{"compound": "MgGeN2", "space_group": "Pna2_1", "system": "Ge-on-Mg antisite defect", "method": "ML-r2SCAN with HSE06 band edges", "remark": "further charges may be stable", "ε(+1/0) − Ev [eV]": 3.11}
{"compound": "HfLi2Si2O7", "space_group": "P-1", "system": "Si-on-Hf antisite defect", "method": "ML-r2SCAN with HSE06 band edges", "remark": "further charges may be stable", "ε(+1/0) − Ev [eV]": 1.40}
{"compound": "InCsF3", "space_group": "Fm-3m", "system": "O-for-F substitution", "method": "ML-r2SCAN with HSE06 band edges", "remark": "further charges may be stable", "ε(+1/0) − Ev [eV]": 0.86}
{"compound": "Nb2S9", "space_group": "P-1", "system": "Br-for-S substitution", "method": "ML-DFT-HSE06", "remark": "further charges may be stable", "ε(+1/0) − Ev [eV]": 0.15}
{"compound": "TaPrO4", "space_group": "Pnc2", "system": "O vacancy defect", "method": "ML-DFT-HSE06", "remark": "further charges may be stable; 4f levels left out", "ε(+1/0) − Ev [eV]": 4.23}
{"compound": "Y2(CO3)3", "space_group": "I213", "system": "interstitial Li", "method": "ML-r2SCAN with HSE06 band edges", "remark": "further charges may be stable", "ε(+1/0) − Ev [eV]": 5.99}
{"compound": "NpCsSbO6", "space_group": "Imma", "system": "Cs vacancy defect", "method": "ML-r2SCAN with HSE06 band edges", "remark": "further charges may be stable", "ε(+1/0) − Ev [eV]": 0.58}
{"compound": "LiSi2Ge4N8", "space_group": "Cc", "system": "C-for-N substitution", "method": "ML-r2SCAN with HSE06 band edges", "remark": "further charges may be stable", "ε(+1/0) − Ev [eV]": 0.36}